ML estimates (not simulated directly).

ML-HSE06 hybrid DFT gives Pb2InSbO6 (#15) an estimated band gap of 3.35 eV. ML-r²SCAN+rVV10 gives In6Ge4Pt5Se25(010) surface (#12) (from the bulk band edges) an ionization energy of 5.61 eV.